## 4H SiC(11-20) grown on Rb2PtS2(001) (Immm)
ML-r2SCAN+rVV10 with HSE06 band edges results
valence band offset ΔEv (positive if lower in Rb2PtS2): -1.74 eV

## RhTe5 (space group Cmmm), (001) surface
ML-DFT-r2SCAN results
surface energy: 0.20 J/m²

## MgCdTe2 (space group I-42d), Ni-for-Mg substitution (Ni_Mg)
ML-r2SCAN+rVV10 with HSE06 band edges results
remark: further charges may be stable
trap level Et − Ev (+1/0): 0.22 eV

## Rb5Pa5Te4S6O5 (space group P21/m), at 300 K
ML-r2SCAN+rVV10 results
isotopically pure κph: 1.11 W m-1 K-1

## RhTe(10-11) (P6_3/mmc)/MoSe2(0001) (P6_3/mmc)
ML-r2SCAN+rVV10 with HSE06 band edges results
remark: this method failed a lab check
Ec − EF at the interface: 0.60 eV

## TiN(001)/Li2O(111) (antifluorite type) interface
ML-r2SCAN+rVV10 results
remark: this method failed a lab check
separation work: 0.74 J/m²

## amorphous ZrO2-doped Al2O3 (16.5 mol% ZrO2)
ML-r2SCAN+rVV10 results
remark: a learned potential made the glass
Young's modulus E: 160 GPa

## Sc6CuTe2 (space group P-62m), neutral vacant Te site (Va_Te), tellurium-rich environment
ML-DFT-r2SCAN results
formation energy E_f: 4.14 eV